Neural-network predictions for possibly hypothetical materials (not simulated directly).

Within ML-HSE06 with spin–orbit coupling, the AlₓGa₁₋ₓAs (x = 0.9375)/Al₀.₈₇₅Ga₀.₁₂₅As₀.₈₇₅P₀.₁₂₅ heterojunction on a (001) GaAs substrate is found to have an estimated second layer's gap of 1.97 eV.